Surrogate-model predictions

film of YSb(100) on Na(100)
functional: estimated r2SCAN+rVV10
ideal work of separation: 0.65 J/m2

Pnnm PtGe2(101) on R-3m CuRhO2(10-14)
functional: estimated r2SCAN+rVV10
remark: this method failed a lab check: work of separation
ideal work of separation: 1.93 J/m2

Pnma BaCO3(101) on I41/a SrZnF4(001)
functional: estimated r2SCAN+rVV10
ideal work of separation: 0.78 J/m2

film of YPd₃(111) on ZrSe₂(0001)
functional: estimated r2SCAN+rVV10
remark: this method failed a lab check: work of separation
ideal work of separation: 1.34 J/m2

film of MgI₂(0001) on V₂O₅(001)
functional: estimated r2SCAN+rVV10
ideal work of separation: 0.2 J/m2

R-3m SrSn2As2(0001) on P4mm BaTiO3(110)
functional: estimated r2SCAN+rVV10
remark: this method failed a lab check: work of separation
ideal work of separation: 0.37 J/m2

film of W₅Si₃(100) on TiSi₂(111) [Fddd]
functional: estimated r2SCAN+rVV10
ideal work of separation: 3.02 J/m2

film of TaS₃(101̄) on Nb₂B₃(010)
functional: estimated r2SCAN+rVV10
ideal work of separation: 2.49 J/m2

Pnnm CuSe2(010) on P4/nmm ZrS(001)
functional: estimated r2SCAN+rVV10
ideal work of separation: 0.71 J/m2

Fm-3m YH2(111) on Fm-3m K2SiF6(111)
functional: estimated r2SCAN+rVV10
remark: this method failed a lab check: work of separation
ideal work of separation: 0.17 J/m2

NiAl(110)/β-gallia-type Ga₂O₃(010) interface
functional: estimated r2SCAN+rVV10
remark: this method failed a lab check: a work of adhesion's change between two substrates
ideal work of separation: 2.78 J/m2

film of LiZn(110) on Ni₃Se₂(101̄1)
functional: estimated r2SCAN+rVV10
ideal work of separation: 1.55 J/m2

film of ThCl₄(001) on Sr₃As₄(110)
functional: estimated r2SCAN+rVV10
ideal work of separation: 0.67 J/m2

P63/mmc Ta2GaC(0001) on R-3m RbLuSe2(0001)
functional: estimated r2SCAN+rVV10
remark: this method failed a lab check: work of separation
ideal work of separation: 0.46 J/m2

Sn(100)/KCl(110) interface
functional: estimated r2SCAN+rVV10
remark: this method failed a lab check: a work of adhesion's change between two substrates
ideal work of separation: 0.31 J/m2

Fd-3m YNi2(110) on Cmcm FeAl6(100)
functional: estimated r2SCAN+rVV10
ideal work of separation: 3.75 J/m2

P-3m1 La2O2Se(01-11) on I-42d AgAlSe2(110)
functional: estimated r2SCAN+rVV10
ideal work of separation: 0.68 J/m2

film of Cu₃Au(111) on CsH(100)
functional: estimated r2SCAN+rVV10
remark: this method failed a lab check: work of separation
ideal work of separation: 0.87 J/m2

film of tetragonal YSi₂(103) on GeSb₂Te₄(0001)
functional: estimated r2SCAN+rVV10
remark: this method failed a lab check: work of separation
ideal work of separation: 0.48 J/m2

film of TaMoN(001) on Ba₂Nb₅O₉(001)
functional: estimated r2SCAN+rVV10
ideal work of separation: 2.1 J/m2

Fd-3m LuIr2(111) on P63/mmc BaAgP(0001)
functional: estimated r2SCAN+rVV10
remark: this method failed a lab check: work of separation
ideal work of separation: 1.26 J/m2

film of Ta(110) on Sc₅Ge₃(101̄0)
functional: estimated r2SCAN+rVV10
ideal work of separation: 3.86 J/m2

film of CaWO₄(001) on GeSb₂Te₄(0001)
functional: estimated r2SCAN+rVV10
ideal work of separation: 0.26 J/m2

film of HfRu(111) on tetragonal PbTiO₃(100)
functional: estimated r2SCAN+rVV10
remark: this method failed a lab check: work of separation
ideal work of separation: 2.67 J/m2